ML estimates for materials that may not exist (not calculations).

With ML-r2SCAN+rVV10 with HSE06 band edges, we obtain for orthorhombic SrSnO3(001) on a cubic PbS(100) substrate, lattice match 2 a ΔEv (film relative to the substrate) of -2.99 eV. With ML-r2SCAN with HSE06 band edges, we obtain for Cl on O's site in CeTh2O6 (space group Immm) (remark: further charges may be stable) an acceptor ionization energy (0/-1) of 3.51 eV. Calculations on melt-quenched amorphous Sr35Te65 (at.%) with ML-r2SCAN+rVV10 (remark: a learned potential made the glass) yield a tensile modulus of 28.1 GPa. With ML-HSE06, we obtain for Sc4Mn2As5 (space group Cmce) a predicted VBM–CBM gap of 0.00 eV. With ML-r2SCAN, we obtain for the (101) surface of Hf3ZnCu9Ge3O13 (space group Pm) a WF of 4.60 eV. With ML-r2SCAN on a learned potential's paths, we obtain for Rh migration by the interstitial mechanism in Y3Mg3Rh2Ir (space group P-62m) (path: the easiest) a migration energy of 0.78 eV. With an ML model of a dielectric-dependent hybrid + spin-orbit coupling, we obtain for the Sr0.5Pb0.5Zr0.75Ti0.25O3/Ag0.5K0.5NbO3 interface, pseudomorphic on CaSnO3(001) (remark: this method failed a lab check) a ΔEc (second layer relative to the first layer) of -1.39 eV. With ML-r2SCAN+rVV10 with HSE06 band edges, we obtain for Au(111) on Na2O(111) (antifluorite structure) a Schottky barrier Φn of 2.64 eV. With ML-r2SCAN+rVV10, we obtain for Cs2TlEuBr6 (space group Cc) a formation energy per atom of -1.78 eV/atom. Calculations on Hf3Sn5Ge2O20 (space group Pnna) with ML-HSE06 with spin-orbit coupling where it matters, over all directions yield an effective mass of electrons of 0.36 m0. With an ML model of a dielectric-dependent hybrid + spin-orbit coupling, we obtain for Ba0.5Pb0.5HfO3/Ba0.5Sr0.5ZrO3 on Sr0.5Pb0.5ZrO3(001) (remark: this method failed a lab check) a ΔEv (first layer relative to the second layer) of 0.81 eV. Calculations on melt-quenched amorphous SiO2–ZrO2–HfO2 (56 mol% SiO2, 28 mol% ZrO2, 16 mol% HfO2) with ML-r2SCAN with HSE06's shift (remark: a learned potential made the glass; this method failed a lab check) yield a predicted optical gap E_opt from Tauc extrapolation of 5.74 eV. With ML-r2SCAN, we obtain for the (11-20) surface of BaPdZnAl (space group R3m) a WF of 3.14 eV. Calculations on Ba in Ir at 400 K with ML-r2SCAN yield a GB segregation free energy of -2.67 eV. With ML-r2SCAN, we obtain for La3Y3Mg8O24 (space group #167) a formation energy per atom of -2.66 eV/atom. Calculations on melt-quenched amorphous La2O3–ZrO2–Al2O3 (67.9 mol% La2O3, 21.4 mol% ZrO2, 10.7 mol% Al2O3) with ML-r2SCAN with HSE06's shift (remark: a learned potential made the glass; this method failed a lab check) yield a predicted optical gap E_opt from Tauc extrapolation of 5.13 eV. With ML-r2SCAN, we obtain for amorphous Si52Zr31B17 oxynitride with 65% N (remark: a learned potential made the glass) a static relative permittivity of 12.6. Calculations on the fcc Pt(111)/cubic InSb(110) contact with ML-r2SCAN+rVV10 with HSE06 band edges (remark: this method failed a lab check) yield a Schottky barrier Φn of -0.29 eV. With ML-HSE06, we obtain for the (01-11) face of Ca3Mg2Cu2Sb4 (space group #164) (from the bulk band edges) an ionisation energy of 3.50 eV. With ML-r2SCAN, we obtain for Mn in dilute solid solution in Ru (space group #194) a solution enthalpy referenced to the pure solute element of 0.14 eV. With ML-r2SCAN, we obtain for Ca2Tb3Pt4 (space group #14) an electrical resistivity at 300 K of 68 μΩ-cm. Calculations on SbO(PO4) (space group Fddd) with ML-r2SCAN yield a clamped-ion permittivity ε∞ computed with the r2SCAN functional of 3.03. Calculations on TeS2 (space group #2) with ML-r2SCAN yield a shear modulus G of 6.2 GPa. Calculations on amorphous Ni58Ca42 oxynitride with 18% N with ML-r2SCAN (remark: a learned potential made the glass) yield a static relative permittivity of 13.8.